# Predictions of a model fitted to DFT (not simulated directly)

According to ML-r2SCAN+rVV10, Cl8F5LuN2 (space group C2/c) has a distance to the next valence band of 0.00 eV.

According to ML-r2SCAN meta-GGA, La2Sr3Be3 (space group Immm) has an elastic constant (C66) of 19 GPa.

At the ML-r2SCAN shifted to the HSE06 gap level, AsBCd3O7 (space group Pna21) shows an onset of direct absorption at 10 per μm of 5.3 eV.

At the ML-r2SCAN meta-GGA level, Cu5Sn intermetallic (space group C2/m) shows an interband ε2 (1 eV) of 16.

At the ML-r2SCAN meta-GGA level, In2N13Ti6Y2Zr4 (space group Pmmm) shows a density of 6.3 g/cm³.

At the ML-r2SCAN+rVV10 shifted to the HSE06 gap level, the radium actinium aluminum sulfide RaAcAlS4 (space group P21/m) shows a refractive index at long wavelengths of 2.2.

According to ML-r2SCAN+rVV10, Bi2TeO5(100) on top of ThRh3(100) has a shortest distance across of 2.1 Å.

At the ML-r2SCAN shifted to the HSE06 gap level, Rb2NaGaO3 (space group C2/c) shows a birefringence at 589 nm of 0.03.

At the ML-r2SCAN+rVV10 level, the yttrium palladium sulfide Y4PdS2 (space group Cmcm) shows a width of hyperbolic range of 0.00 eV.

At the ML-r2SCAN+SOC level, the lithium cerium vanadium fluoride Li3CeVF12 (space group P42/mnm) shows a r2SCAN gap with the coupling of 2.1 eV.

According to ML-r2SCAN+U shifted to the HSE06 gap, CoPS4 (space group I-4) has a Abbe number of 6.1.

At the ML-r2SCAN+U and HSE06 level, Fe3Ga2O12Si3 (space group Cc) shows an ionic permittivity of 9.